1. Pnma TaVO5(010) on P-6m2 LiPd(0001): ML-r2SCAN+rVV10 (remark: this method failed a lab check) interfacial work of separation 2.10 J/m²
2. hexagonal Ti2AlC(0001) covered by cubic GeTe(100): ML-r2SCAN+rVV10 (remark: this method failed a lab check) interfacial work of separation 3.23 J/m²
3. cubic FeCo(110) covered by trigonal La2O3(0001): ML-r2SCAN+rVV10 (remark: this method failed a lab check) interfacial work of separation 1.73 J/m²
4. rhombohedral Ga2O3(01-12) covered by cubic CaF2(111): ML-r2SCAN+rVV10 (remark: this method failed a lab check) interfacial work of separation 1.01 J/m²
5. trigonal Ag2BaS2(10-11) covered by monoclinic TaSb2(10-1): ML-r2SCAN+rVV10 (remark: this method failed a lab check) interfacial work of separation 0.51 J/m²
6. tetragonal BaSe3(100) covered by TiO2(112) [I41/amd]: ML-r2SCAN+rVV10 (remark: this method failed a lab check) interfacial work of separation 0.56 J/m²
7. tetragonal SnO2(100) covered by tetragonal BAsO4(100): ML-r2SCAN+rVV10 (remark: this method failed a lab check) interfacial work of separation 1.31 J/m²
8. rhombohedral Ca2PI(0001) covered by trigonal La2O3(0001): ML-r2SCAN+rVV10 (remark: this method failed a lab check) interfacial work of separation 0.22 J/m²